In0.5625Ga0.4375As/Ga0.5Al0.5As0.9375P0.0625 on InP(001) was studied in ML-HSE06 with spin–orbit coupling, where its estimated energy gap of the second layer equals 1.43 eV.
K$_{3}$IrH$_{6}$ (space group Fm$\bar{3}$m, no. 225) was studied in ML-r2SCAN with spin–orbit coupling, where its spin-orbit-induced spin splitting in the valence band equals 0.00 meV.
BeO$_{10}$N$_{2}$H$_{8}$I$_{2}$ (space group Cmmm, no. 65) was studied in ML-r2SCAN+rVV10 shifted to the HSE06 gap, where its energy at which direct absorption first reaches 10 per micrometre equals 5.55 eV.
Within ML-DFT (r2SCAN), TaCuNi2Pt5 (space group Pm) is found to have a lightness in the CIE L*a*b* color space of 81.8.
Within ML-r2SCAN with HSE06 band edges, aluminum-site titanium in Ag$_{2}$Al$_{2}$Se$_{3}$S (space group C2, no. 5) (growth conditions giving the lowest defect formation energy) (remark: further charges may be stable) is found to have a formation energy in the -1 charge state with the Fermi level at the valence band maximum of 3.54 eV.
La$_{2}$Rh$_{3}$AuSb$_{4}$ (space group P3m1, no. 156) was studied in ML-DFT (r2SCAN), where its absorptive part of the interband relative permittivity at 0.5 eV equals 52.
monoclinic KBiP2Se6 (space group P21, No. 4) was studied in ML-DFT (r2SCAN), where its unsigned hydrostatic piezo coefficient d$_{h}$ equals 31.17 pC/N.
Copper in an interstitial position in K$_{2}$CO$_{3}$ (space group C2/c, no. 15) (growth conditions giving the lowest defect formation energy) was studied in ML-r2SCAN with HSE06 band edges (remark: further charges may be stable), where its formation energy in the 0 charge state with the Fermi level at the valence band maximum equals 3.51 eV.
SrMgIr (space group P4/nmm, no. 129) was studied in ML-DFT (r2SCAN), where its P-wave velocity V$_{P}$ equals 3.52 km s⁻¹.
Within ML-DFT (r2SCAN), TiRu$_{2}$Sn (space group P4/mmm, no. 123) is found to have a volume dependence of the magnetic moment, ∂ln m/∂ln V of 4.89.
Within ML-DFT (r2SCAN), Pt$_{4}$CrBi$_{2}$ (space group I4/mcm, no. 140) is found to have a T$_{MF}$ of 431 K.
C$_{2}$Li$_{2}$S$_{4}$ (space group P2$_{1}$/c, no. 14) was studied in ML-r2SCAN+rVV10, where its D$_{calc}$ equals 1.98 g/cc.
Within ML-DFT (r2SCAN), Ba5Ca4Ge4S7 (space group P-31m) (at 300 K) is found to have a four-phonon scattering as a percentage of all scattering of heat-carrying phonons of 7.7.
Within ML-r2SCAN with HSE06 band edges, a scandium self-interstitial in CaFe2O4-type SrSc$_{2}$O$_{4}$ (growth conditions giving the lowest defect formation energy) (remark: further charges may be stable) is found to have a formation energy in the 0 charge state with the Fermi level at the valence band maximum of 6.48 eV.
Cu$_{6}$Ni$_{3}$Sb$_{2}$As$_{4}$ (space group P2/m, no. 10) was studied in ML-DFT (r2SCAN), where its localised surface plasmon Q factor (−ε$_{1}$/ε$_{2}$) for 633 nm light equals 0.46.
Mn5Fe(AsO4)6 (space group P1) was studied in ML-r2SCAN+U, where its P-wave velocity V$_{P}$ equals 6.68 km s⁻¹.